1. TaNbMoMn [F-43m], Mn and Mo on each other's sites, charge: 0: ML-r2SCAN formation energy of a pair of neighbouring anti-site defects -0.1 eV
2. monoclinic double perovskite Sr2CaMoO6, Sr/Mo site exchange, charge: 0: ML-r2SCAN formation energy of a pair of neighbouring anti-site defects 4.6 eV
3. YSn2Ge2 [P-3m1], Sn and Ge on each other's sites, charge: 0: ML-r2SCAN formation energy of a pair of neighbouring anti-site defects 0.4 eV
4. La3Ag9Sn6Ge3Pt2 [P21/m], Sn and Ag on each other's sites, charge: 0: ML-r2SCAN formation energy of a pair of neighbouring anti-site defects 0.4 eV
5. NdMg2Rh9 [P4/mmm], Mg/Nd site exchange, charge: 0: ML-r2SCAN formation energy of a pair of neighbouring anti-site defects -0.4 eV
6. C5H4 [Pm], C/H site exchange, charge: 0: ML-r2SCAN formation energy of a pair of neighbouring anti-site defects 0.7 eV
7. Fe3Al2Ge [P63/mmc], Al and Fe on each other's sites, charge: 0: ML-r2SCAN formation energy of a pair of neighbouring anti-site defects 1.0 eV
8. LaRu2Sn2 [I4/mmm], Ru and Sn on each other's sites, charge: 0: ML-r2SCAN formation energy of a pair of neighbouring anti-site defects 2.6 eV
9. La6Ir2O [P2_1/c], La/Ir site exchange, charge: 0: ML-r2SCAN formation energy of a pair of neighbouring anti-site defects 3.7 eV
10. Zr3Hf2Ga3 [P63/mcm], Hf and Zr on each other's sites, charge: 0: ML-r2SCAN formation energy of a pair of neighbouring anti-site defects 0.3 eV
11. Y3Ni4 [R-3], Ni/Y site exchange, charge: 0: ML-r2SCAN formation energy of a pair of neighbouring anti-site defects 2.9 eV
12. Y7GaFeGe9Pt9 [P-31c], Ga/Fe site exchange, charge: 0: ML-r2SCAN formation energy of a pair of neighbouring anti-site defects 0.5 eV